Estimated by a model fitted to DFT

Task: estimate the surrogate r2SCAN+rVV10 result for R32 Ni3S2(10-11) on Cmcm ZrSi(010).
Answer: W$_{sep}$ 1.9 J m-2

Task: estimate the surrogate r2SCAN+rVV10 result for a Pt(100) [Fm-3m]/Ni$_3$Sn$_4$(100) [C2/m] stack.
Answer: W$_{sep}$ 3.8 J m-2

Task: estimate the surrogate r2SCAN+rVV10 result for a RuSe$_2$(100) [Pa-3]/ZnGa$_2$O$_4$(100) [Fd-3m] stack.
Answer: W$_{sep}$ 1.7 J m-2

Q: What does surrogate r2SCAN+rVV10 give for the interface between Na(110) and HfGeO$_4$(001) (remark: this method failed a lab check: a work of adhesion's change between two substrates)?
A: The W$_{sep}$ is 1.6 J m-2.

Task: estimate the surrogate r2SCAN+rVV10 result for a PdAs$_2$(111) [Pa-3]/Hf(0001) [P6$_3$/mmc] stack.
Answer: W$_{sep}$ 3.9 J m-2

Q: What does surrogate r2SCAN+rVV10 give for R-3m RbLaSe2(0001) on P21/m In6S7(001)?
A: The W$_{sep}$ is 0.2 J m-2.

Q: What does surrogate r2SCAN+rVV10 give for the interface between CuPd(110) and B-terminated VB$_2$(0001) (remark: this method has passed no lab check, and failed one on pairs that react)?
A: The W$_{sep}$ is 3.8 J m-2.

Q: What does surrogate r2SCAN+rVV10 give for a ZnTe(110) [F-43m]/CuAlSe$_2$(101) [I-42d] stack?
A: The W$_{sep}$ is 0.5 J m-2.

Q: What does surrogate r2SCAN+rVV10 give for a Cr$_2$AlC(10-10) [P6$_3$/mmc]/HoNiSb(110) [F-43m] stack (remark: this method failed a lab check: work of separation)?
A: The W$_{sep}$ is 1.9 J m-2.

Task: estimate the surrogate r2SCAN+rVV10 result for a Pt(110) [Fm-3m]/ScNi$_2$(110) [Fd-3m] stack.
Answer: W$_{sep}$ 5.5 J m-2

Task: estimate the surrogate r2SCAN+rVV10 result for a Ca$_4$As$_2$O(001) [I4/mmm]/Si$_2$CN$_4$(100) [Aea2] stack.
Answer: W$_{sep}$ 1.4 J m-2

Task: estimate the surrogate r2SCAN+rVV10 result for C2/c Pd5B2(201) on Ccce AuSn4(010).
Answer: W$_{sep}$ 2.2 J m-2

Task: estimate the surrogate r2SCAN+rVV10 result for a Ni$_3$Ge(110) [Pm-3m]/InGaP$_2$(112) [P-4m2] [zincblende (110)] stack (remark: this method failed a lab check: work of separation).
Answer: W$_{sep}$ 3 J m-2

Task: estimate the surrogate r2SCAN+rVV10 result for a PdCu$_3$(110) [Pm-3m]/Ba$_3$SiO$_5$(110) [I4/mcm] stack (remark: this method failed a lab check: work of separation).
Answer: W$_{sep}$ 1.3 J m-2

Task: estimate the surrogate r2SCAN+rVV10 result for a Ho(0001) [P6$_3$/mmc]/MoS$_2$(0001) [P6$_3$/mmc] stack (remark: this method failed a lab check: work of separation).
Answer: W$_{sep}$ 1.8 J m-2

Q: What does surrogate r2SCAN+rVV10 give for the interface between La(111) and KMgF$_3$(110) (remark: this method failed a lab check: a work of adhesion's change between two substrates)?
A: The W$_{sep}$ is 0.7 J m-2.

Task: estimate the surrogate r2SCAN+rVV10 result for a RbTmS$_2$(0001) [R-3m]/NaLuS$_2$(0001) [R-3m] stack.
Answer: W$_{sep}$ 1.3 J m-2

Task: estimate the surrogate r2SCAN+rVV10 result for a LaPb$_3$(100) [Pm-3m]/Zr$_3$GeO$_8$(001) [I-42m] stack (remark: this method failed a lab check: work of separation).
Answer: W$_{sep}$ 1.8 J m-2

Task: estimate the surrogate r2SCAN+rVV10 result for an Ag$_3$Sn(001) [Pmmn]/Li$_2$PdO$_2$(001) [Immm] stack (remark: this method failed a lab check: work of separation).
Answer: W$_{sep}$ 0.6 J m-2

Q: What does surrogate r2SCAN+rVV10 give for a CaCrO$_4$(100) [I4$_1$/amd]/Tl$_2$O(0001) [R-3m] stack?
A: The W$_{sep}$ is 0.3 J m-2.

Task: estimate the surrogate r2SCAN+rVV10 result for the interface between Pt(111) and KMgF$_3$(110) (remark: this method failed a lab check: a work of adhesion's change between two substrates).
Answer: W$_{sep}$ 0.5 J m-2

Q: What does surrogate r2SCAN+rVV10 give for a V$_3$Si(111) [Pm-3n]/WC(11-20) [P-6m2] stack?
A: The W$_{sep}$ is 5 J m-2.

Task: estimate the surrogate r2SCAN+rVV10 result for a NiAl(110) [Pm-3m]/Hf$_5$Al$_3$N(10-11) [P6$_3$/mcm] stack.
Answer: W$_{sep}$ 3 J m-2

Task: estimate the surrogate r2SCAN+rVV10 result for an Y$_3$Ge$_4$(001) [Cmcm]/Ir(110) [Fm-3m] stack.
Answer: W$_{sep}$ 4.2 J m-2

Task: estimate the surrogate r2SCAN+rVV10 result for an Al(110) [Fm-3m]/SrHg(110) [Pm-3m] stack.
Answer: W$_{sep}$ 1.7 J m-2

Task: estimate the surrogate r2SCAN+rVV10 result for a SiO$_2$(100) [P4$_1$2$_1$2]/SrGd$_2$O$_4$(001) [Pnma] stack.
Answer: W$_{sep}$ 2.5 J m-2

Task: estimate the surrogate r2SCAN+rVV10 result for a HgF$_2$(111) [Fm-3m]/CuCl(111)A [F-43m] stack.
Answer: W$_{sep}$ 0.8 J m-2

Task: estimate the surrogate r2SCAN+rVV10 result for a Zr$_5$Si$_3$(10-10) [P6$_3$/mcm]/TaC(100) [Fm-3m] stack.
Answer: W$_{sep}$ 3.2 J m-2

Task: estimate the surrogate r2SCAN+rVV10 result for a CuAlS$_2$(110) [I-42d]/Gd$_2$Ti$_2$O$_7$(110) [Fd-3m] stack.
Answer: W$_{sep}$ 0.9 J m-2

Q: What does surrogate r2SCAN+rVV10 give for a VTc(110) [Pm-3m]/TlCl(100) [Pm-3m] stack (remark: this method failed a lab check: work of separation)?
A: The W$_{sep}$ is 0.6 J m-2.

Q: What does surrogate r2SCAN+rVV10 give for a LaPb$_3$(111) [Pm-3m]/CdCl$_2$(0001) [R-3m] stack (remark: this method failed a lab check: work of separation)?
A: The W$_{sep}$ is 0.3 J m-2.

Q: What does surrogate r2SCAN+rVV10 give for an YH$_2$(111) [Fm-3m]/AlP(110) [F-43m] stack (remark: this method failed a lab check: work of separation)?
A: The W$_{sep}$ is 1.2 J m-2.